Rough figures, taken from calculations and perturbed at random

Q: What does approximate r2SCAN give for P migration by the interstitial mechanism in GaSb (space group F-43m) (zinc-blende, charge -1) (remark: The final single points moved r2SCAN's barrier by +0.25 eV, so it depends on the k-points, or on which electronic state a run finds)?
A: The three-dimensional migration energy is 1.05 eV.

Q: What does approximate r2SCAN give for Hf migration by the interstitial mechanism in LaAlO3 (space group R-3c) (rhombohedral, charge +4) (remark: In r2SCAN a form with the displaced host atom further from the guest, or the host further rearranged, lies up to 0.5 eV below the lowest compact form)?
A: The three-dimensional migration energy is 2.86 eV.

Task: estimate the approximate r2SCAN result for potassium diffusing interstitially in bixbyite indium sesquioxide (+1 charge state).
Answer: three-dimensional migration energy 2.19 eV

Task: estimate the approximate HSE06 result for platinum diffusing interstitially in rutile germanium oxide (+2 charge state).
Answer: E_mig along [0 0 1] 1.36 eV

Q: What does approximate r2SCAN give for migration of the Al(Si)–v(Si) pair in 4H-carborundum (-2 charge state, unpaired electrons: 3) (remark: The lowest form has the vacancy as far from the guest as the definition allows, so they may repel, and be kept together only by the definition; If the spin changes on the way, to 1 unpaired electrons, the barrier in r2SCAN could be as low as 3.64 eV)?
A: The barrier to migration along the (0 0 1) plane is 3.76 eV.

Task: estimate the approximate HSE06 result for antimony diffusing interstitially in zinc(II) oxide (ZnO) (+3 charge state) (remark: In r2SCAN a form with the displaced host atom further from the guest, or the host further rearranged, lies up to 0.3 eV below the lowest compact form).
Answer: barrier to migration along the (0 0 1) plane 1.02 eV

Q: What does approximate r2SCAN give for hydrogen diffusing interstitially in zinc-blende ZnS (+1 charge state)?
A: The three-dimensional migration energy is 0.54 eV.

Task: estimate the approximate r2SCAN result for silicon diffusing interstitially in cadmium(II) telluride (CdTe) (neutral).
Answer: three-dimensional migration energy 0.5 eV

Task: estimate the approximate r2SCAN result for chromium diffusing interstitially in wurtzite beryllia (+3 charge state, unpaired electrons: 3).
Answer: barrier to migration along the (0 0 1) plane 2.03 eV

Task: estimate the approximate r2SCAN result for tantalum diffusing interstitially in θ-aluminium oxide (+2 charge state, unpaired electrons: 1).
Answer: E_mig along [0 0 1] 1.21 eV

Q: What does approximate HSE06 give for hydrogen diffusing interstitially in fluorite-type calcium difluoride (-1 charge state)?
A: The three-dimensional migration energy is 0.44 eV.

Task: estimate the approximate HSE06 result for hafnium diffusing interstitially in germanium (Ge) (+2 charge state, unpaired electrons: 2).
Answer: three-dimensional migration energy 1.12 eV

Task: estimate the approximate HSE06 result for silicon diffusing interstitially in rutile stannic oxide (+4 charge state) (remark: In r2SCAN a form with the displaced host atom further from the guest, or the host further rearranged, lies up to 0.2 eV below the lowest compact form).
Answer: E_mig along [0 0 1] 0.74 eV

Task: estimate the approximate r2SCAN result for boron diffusing interstitially in tetragonal strontium titanium oxide (+3 charge state).
Answer: three-dimensional migration energy 1.2 eV

Q: What does approximate r2SCAN give for migration of the Zn(Ni)–v(Ni) pair in orthorhombic nickel monosilicide?
A: The E_mig along [0 1 0] is 3.01 eV.

Task: estimate the approximate r2SCAN result for silicon diffusing interstitially in gallium(III) arsenide (GaAs) (+2 charge state).
Answer: three-dimensional migration energy 1.18 eV

Q: What does approximate r2SCAN give for beryllium diffusing interstitially in zinc(II) selenide (ZnSe) (+2 charge state)?
A: The three-dimensional migration energy is 1.36 eV.

Q: What does approximate HSE06 give for Mg migration by the interstitial mechanism in GaN (space group P63mc) (wurtzite, charge +2)?
A: The three-dimensional migration energy is 2.14 eV.